ML-RPBE predicts that the (113) face of Y$_2$NiAu in Amm2 has an O adsorption energy (RPBE) of -2.20 eV.

ML-BEEF-vdW, on RPBE's structures gives the (131) face of ordered Hf$_{0.5}$Ti$_{0.5}$C in C2/m an E$_{ads}$(S) from BEEF-vdW of -1.34 eV.